Machine-learning estimates, not calculations

According to ML-HSE06, Co atom at an interstitial site in charge state +1 in HfO2 (Pca21) (polar orthorhombic) has an activation energy for migration of 2.01 eV. According to ML-estimated HSE06, strontium replacing an aluminum atom next to substitutional titanium on the aluminum sublattice in wurtzite AlN has a binding energy for all-neutral constituents of 3.21 eV.